GaY₆P₂S₃ [C2/m, monoclinic] was studied in ML-r2SCAN, where its ρ(300 K) equals 29.7 uOhm cm.
intermetallic NiNa₂ [Immm, orthorhombic] was studied in ML-PBEsol+SOC, where its ρ(300 K) equals 12.7 uOhm cm.
Within ML-r2SCAN, PtMnY₅La₅Se₄S₄ [P-42m, tetragonal] is found to have a ρ(300 K) of 64 uOhm cm.
Within ML-r2SCAN, the zirconium platinum antimonide ZrPtSb₃ [I4mm, tetragonal] is found to have a ρ(300 K) of 41.2 uOhm cm.
YHf21Zr2V7Ru31 [P4/mmm] was studied in ML-r2SCAN, where its ρ(300 K) equals 13.5 uOhm cm.
Within ML-r2SCAN, Mg9Ti2Nb [Fm-3m] is found to have a ρ(300 K) of 51 uOhm cm.
intermetallic Ba₈Pd₃Pt [R-3m, rhombohedral] was studied in ML-r2SCAN, where its ρ(300 K) equals 35.5 uOhm cm.
MgMnZn8Au6 [P-42m] was studied in ML-PBEsol, where its ρ(300 K) equals 14.3 uOhm cm.
Within ML-r2SCAN, intermetallic HfNi₂Al₅ [I4/mmm, tetragonal] is found to have a ρ(300 K) of 13.2 uOhm cm.
intermetallic ScSn [P6₃/mmc, hexagonal] was studied in ML-r2SCAN, where its ρ(300 K) equals 28.9 uOhm cm.
the titanium vanadium gallium nitride TiVGaN [P-3m1, trigonal] was studied in ML-r2SCAN, where its ρ(300 K) equals 38.0 uOhm cm.
Within ML-PBEsol, intermetallic DyBi [R-3m, rhombohedral] is found to have a ρ(300 K) of 26.9 uOhm cm.